# Neural-network predictions for possibly hypothetical materials (not first-principles results)

ML-HSE06 + SOC run on Cd₀.₉₃₇₅Mg₀.₀₆₂₅S₀.₅₆₂₅Te₀.₄₃₇₅/Al₀.₇₅Ga₀.₂₅As₀.₀₆₂₅Sb₀.₉₃₇₅ heterojunction on a (110) InP substrate finished: estimated bandgap of Al₀.₇₅Ga₀.₂₅As₀.₀₆₂₅Sb₀.₉₃₇₅ = 0.96 eV
ML-HSE06 + SOC run on GaAsSb (Sb fraction 0.9375)/AlGaSb (Al fraction 0.1875) heterojunction on a (001) InP₀.₅Sb₀.₅ substrate finished: estimated bandgap of Al₀.₁₈₇₅Ga₀.₈₁₂₅Sb = 0.65 eV
ML-HSE06 + SOC run on Hg0.625Zn0.375S/In0.3125Ga0.6875P on GaAs(001) finished: estimated bandgap of In₀.₃₁₂₅Ga₀.₆₈₇₅P = 2.00 eV
ML-HSE06 + SOC run on InGaAs (In fraction 0.8125)/In₀.₈₇₅Ga₀.₁₂₅As₀.₆₈₇₅P₀.₃₁₂₅ heterojunction on a (001) InAs₀.₁₂₅P₀.₈₇₅ substrate finished: estimated bandgap of In₀.₈₇₅Ga₀.₁₂₅As₀.₆₈₇₅P₀.₃₁₂₅ = 0.67 eV
ML-HSE06 + SOC run on InAs/In₀.₁₈₇₅Al₀.₈₁₂₅As₀.₈₁₂₅Sb₀.₁₈₇₅ heterojunction on a (001) GaP substrate finished: estimated bandgap of In₀.₁₈₇₅Al₀.₈₁₂₅As₀.₈₁₂₅Sb₀.₁₈₇₅ = 1.03 eV
ML-HSE06 + SOC run on In₀.₂₅Ga₀.₇₅As₀.₈₇₅Sb₀.₁₂₅/InAlAs (In fraction 0.1875) heterojunction on a (001) InP substrate finished: estimated bandgap of In₀.₁₈₇₅Al₀.₈₁₂₅As = 1.75 eV
ML-HSE06 + SOC run on InGaAs (In fraction 0.0625)/Cd₀.₁₈₇₅Mg₀.₈₁₂₅S₀.₄₃₇₅Se₀.₅₆₂₅ heterojunction on a (001) InP substrate finished: estimated bandgap of Cd₀.₁₈₇₅Mg₀.₈₁₂₅S₀.₄₃₇₅Se₀.₅₆₂₅ = 3.22 eV
ML-HSE06 + SOC run on ZnS/InGaAs (In fraction 0.8125) heterojunction on a (001) InP substrate finished: estimated bandgap of In₀.₈₁₂₅Ga₀.₁₈₇₅As = 0.435 eV
ML-HSE06 + SOC run on SiGe (Ge fraction 0.78125)/Sn heterojunction on a (001) Si₀.₅Ge₀.₅ substrate finished: estimated bandgap of Sn = 0.324 eV
ML-HSE06 + SOC run on In₀.₅₆₂₅Al₀.₄₃₇₅As₀.₄₃₇₅Sb₀.₅₆₂₅/InAlP (In fraction 0.625) heterojunction on a (001) GaAs substrate finished: estimated bandgap of In₀.₆₂₅Al₀.₃₇₅P = 2.18 eV
ML-HSE06 + SOC run on In0.1875Ga0.8125As/Hg0.1875Zn0.1875Mg0.625S on In0.1875Ga0.8125As(001) finished: estimated bandgap of Hg₀.₁₈₇₅Zn₀.₁₈₇₅Mg₀.₆₂₅S = 2.93 eV
ML-HSE06 + SOC run on In₀.₆₈₇₅Ga₀.₃₁₂₅As₀.₅₆₂₅Sb₀.₄₃₇₅/InSb heterojunction on a (001) GaAs substrate finished: estimated bandgap of InSb = 0.093 eV
ML-HSE06 + SOC run on In₀.₃₁₂₅Ga₀.₆₈₇₅As₀.₃₇₅Sb₀.₆₂₅/GaSb heterojunction on a (001) GaSb substrate finished: estimated bandgap of GaSb = 0.582 eV
ML-HSE06 + SOC run on In0.3125Al0.6875Sb/Hg0.125Zn0.5625Cd0.1875Mg0.125Se on InP(001) finished: estimated bandgap of Hg₀.₁₂₅Zn₀.₅₆₂₅Cd₀.₁₈₇₅Mg₀.₁₂₅Se = 1.72 eV
ML-HSE06 + SOC run on In0.8125Ga0.1875As0.5625P0.4375/ZnS0.4375Te0.5625 on GaAs0.375Sb0.625(110) finished: estimated bandgap of ZnS₀.₄₃₇₅Te₀.₅₆₂₅ = 1.71 eV
ML-HSE06 + SOC run on In₀.₃₇₅Al₀.₃₇₅Ga₀.₂₅As₀.₈₁₂₅P₀.₁₈₇₅/In₀.₂₅Al₀.₇₅As₀.₈₁₂₅Sb₀.₁₈₇₅ heterojunction on a (001) AlAs substrate finished: estimated bandgap of In₀.₂₅Al₀.₇₅As₀.₈₁₂₅Sb₀.₁₈₇₅ = 1.40 eV